- Cr3PdAu (space group Cm), Pd_Cr + Cr_Pd antisite pair, charge: 0: ML-DFT-r2SCAN ΔE for site exchange of a nearby atom pair 0.09 eV